formula; space group; system; method; surface energy [J/m²]
Sc4SeO2; R-3m; (0001) surface; ML-r²SCAN; 1.0